Estimates, from a fitted model

# ML-estimated band-gap energy [eV]; ML-estimated melting point [kelvin]
holmium(III) telluride: 0.95, 1831
K2PdBr6: 1.60, 686
PrBiSe3: 0.48, 1383
BaW10O15: 0.71, 2047
La1.4Bi0.6S3: 1.44, 1642
CsSrSb: 1.52, 1243
BrCl0.85F0.15: 2.45, 221
H1.94F0.06: 13.23, 34.5
Ag2ZnGeS4: 2.54, 1175
BaCaPdO3: 1.45, 1905
CsYSe3: 1.85, 1270
AlGeSbO: 0.96, 1068
BaI1.94Cl0.06: 5.33, 998
Li4CdAs2: 1.40, 1250
Gd1.1Sc0.9Se3: 1.20, 1714
AgH5WC6O: 2.68, 652